Surrogate-model predictions

## cubic ThN(100) on top of pyrite-type RuTe2(110)
estimated r2SCAN+rVV10 results
remark: this method failed a lab check: work of separation
work of separation per unit area: 1.87 J/m2

## cubic MgSe2(100) on top of tetragonal Sr4As2O(101)
estimated r2SCAN+rVV10 results
work of separation per unit area: 0.86 J/m2

## orthorhombic BaAg2(011) on top of rhombohedral CaPdF6(01-12)
estimated r2SCAN+rVV10 results
remark: this method failed a lab check: work of separation
work of separation per unit area: 3.64 J/m2

## Bi(0001)/wurtzite-type AlN(11−20) interface
estimated r2SCAN+rVV10 results
remark: this method failed its lab check
interface separation energy: 0.5 J/m2

## P21/c Pd7Se2(001) on Pm-3m ErMg(100)
estimated r2SCAN+rVV10 results
work of separation per unit area: 4.43 J/m2

## Immm V3B4(001) on C2/m Ga2O3(100)
estimated r2SCAN+rVV10 results
remark: this method failed a lab check: work of separation
work of separation per unit area: 2.68 J/m2

## Fm-3m Ag(100) on P63/mmc PtSn(10-11)
estimated r2SCAN+rVV10 results
work of separation per unit area: 2.09 J/m2

## L12 VRh3(100) on top of cubic TiRu(111)
estimated r2SCAN+rVV10 results
work of separation per unit area: 5.04 J/m2

## rhombohedral InSe(0001) on top of cuprite Cu2O(111)
estimated r2SCAN+rVV10 results
work of separation per unit area: 0.53 J/m2

## Pnnm In4Se3(010) on Cmcm Sr3Sn2O7(100)
estimated r2SCAN+rVV10 results
work of separation per unit area: 0.43 J/m2

## Td-WTe2(001) on top of cubic Rb2PtCl6(111)
estimated r2SCAN+rVV10 results
remark: this method failed a lab check: work of separation
work of separation per unit area: 0.28 J/m2

## R-3 CaSnO3(01-12) on R-3m SrCN2(01-12)
estimated r2SCAN+rVV10 results
work of separation per unit area: 1.1 J/m2

## P63/mmc Ti2GaC(0001) on I4/mcm Hf2Ge(101)
estimated r2SCAN+rVV10 results
work of separation per unit area: 3.64 J/m2

## orthorhombic BaI2(001) on top of InSe(0001) [P-6m2]
estimated r2SCAN+rVV10 results
work of separation per unit area: 0.2 J/m2

## hexagonal Zr(10-10) on top of zircon-type CaCrO4(110)
estimated r2SCAN+rVV10 results
remark: this method failed a lab check: work of separation
work of separation per unit area: 5.67 J/m2

## tetragonal ZrSiS(001) on top of cubic PdCu3(110)
estimated r2SCAN+rVV10 results
work of separation per unit area: 1.67 J/m2

## P-421m BaSe3(100) on F-43m GaSb(110)
estimated r2SCAN+rVV10 results
work of separation per unit area: 0.51 J/m2

## P6/mmm YB2(11-20) on Pm-3m KMgH3(100)
estimated r2SCAN+rVV10 results
remark: this method failed a lab check: work of separation
work of separation per unit area: 0.95 J/m2

## Al(111) on Mo2C(101) (ζ-Fe2N structure)
estimated r2SCAN+rVV10 results
remark: this method has passed no lab check, and failed one on pairs that react
interface separation energy: 3.43 J/m2

## tetragonal NbPd3(101) on top of hexagonal Zr(0001)
estimated r2SCAN+rVV10 results
work of separation per unit area: 4.2 J/m2

## cubic NaBr(100) on top of 4H-CdBr2(0001) [4H polytype]
estimated r2SCAN+rVV10 results
work of separation per unit area: 0.16 J/m2

## rock-salt KH(100) on top of perovskite YScO3(001)
estimated r2SCAN+rVV10 results
work of separation per unit area: 0.64 J/m2

## Pb(001)/rock salt-type BaO(110) interface
estimated r2SCAN+rVV10 results
remark: this method failed a lab check: a work of adhesion's change between two substrates
interface separation energy: 0.76 J/m2

## Pnnm CaBr2(010) on Fm-3m Na2Te(111)
estimated r2SCAN+rVV10 results
work of separation per unit area: 0.21 J/m2